| compound | symmetry | case | theory | remark | result |
|---|---|---|---|---|---|
| Ba3PN | Pnma | - | ML-r2SCAN+rVV10 | - | electron effective mass 0.59 electron masses |
| CrTbTeO6 | P-31c, trigonal | - | ML-r2SCAN+U | without LO-TO splitting | highest zone-center phonon 748 cm⁻¹ |
| Cr on AlN(10-10) | - | - | ML-r2SCAN with HSE06 band edges | this method failed a lab check | electron barrier 2.66 eV |
| SnPGeOx glass (Sn:P:Ge = 75:15:10) | - | - | ML-r2SCAN+rVV10 | a learned potential made the glass | Young's modulus 100 GPa |
| CdS/In0.875Al0.125As0.625P0.375 heterostructure, coherently strained to (001)-oriented InP | - | - | ML-HSE06+SOC | this method failed a lab check | hole barrier from the first layer into the second -1.21 eV |
| InMgGd | P-62m, hexagonal | - | ML-r²SCAN | - | plasma frequency 1.29 eV |
| Sr2O(CN2) | Ibam | - | ML-HSE06 | - | predicted band gap 4.51 eV |
| CsLuTe2 | R-3m | - | ML-r2SCAN+rVV10 | - | electron effective mass 0.43 electron masses |
| In2Zr7O2N8 | R-3m | (11-26) surface | ML-r²SCAN | - | work function 3.21 eV |
| Cu2Fe3Mg4La4 | I4mm, tetragonal | - | ML-r²SCAN | - | bulk modulus 46.4 GPa |
| In in Ag at 650 K | - | - | ML-r²SCAN | - | free energy of segregation to grain boundaries -0.12 eV |
| GaCd2LiO4 (112) surface | I-4, tetragonal | - | ML-r²SCAN | - | surface energy 1.19 J/m² |